Estimated by a model fitted to DFT

Compound & Functional & Remark & Work of separation [J/m²] \\
\hline
LuMg(110) on Rb2SnCl6(110) & estimated r²SCAN+rVV10 & this method failed a lab check: work of separation & 1.55 \\